Values estimated by a neural network for materials that may not exist.

With ML-r2SCAN meta-GGA, we obtain for the (20-21) TbNi6As4 surface [P-6m2] an energy of adsorption of H2O (r²SCAN meta-GGA) of -0.88 eV.

Calculations on the (10-10) Hf3MnZn2 surface [P-3m1] with an ML model of the study of adsorption in HSE06+D4 (starting from r²SCAN's structures) yield an adsorption energy of oxygen from HSE06 with the D4 dispersion correction of -3.22 eV.

Calculations on the (111) Heusler Fe2MnGe surface with ML-BEEF-vdW, on RPBE's structures yield an O adsorption energy (BEEF-vdW) of -1.03 eV.

With ML-RPBE, we obtain for the (111) surface of Mg2OSe [P4/nmm] an Ead of O using RPBE of 1.15 eV.

With an ML model of the study of adsorption in HSE06+D4 (starting from r²SCAN's structures), we obtain for the (100) Ag2CdSiSe2Te2 surface [C2] an adsorption energy of hydrogen from HSE06 with the D4 dispersion correction of 1.30 eV.

With ML-RPBE, we obtain for the (010) surface of NbGePd [Cmcm] a CO adsorption energy (RPBE) of -0.91 eV.

Calculations on the (010) CoGeSn8 surface [C222] with ML-r2SCAN meta-GGA yield an energy of adsorption of OH (r²SCAN meta-GGA) of -0.15 eV.

Calculations on the (110) AgHg2InS4 surface [Pmn2_1] with ML-RPBE yield an Ead of O using RPBE of 2.32 eV.

With ML-r2SCAN meta-GGA, we obtain for the (110) AgCu2IrCl8 surface [C2/c] an energy of adsorption of OH (r²SCAN meta-GGA) of 1.04 eV.

With ML-RPBE, we obtain for the (010) C6S4I4 surface [P-1] an Ead of N using RPBE of 1.80 eV.

With ML-RPBE, we obtain for the (110) surface of La32Ge7Bi16Po [I-4] an Ead of H using RPBE of -0.78 eV.

With ML-r2SCAN meta-GGA, we obtain for the (0001) SrLaY2Rh3Au5 surface [P6/mmm] a hydrogen adsorption energy calculated with the r²SCAN functional of -0.59 eV.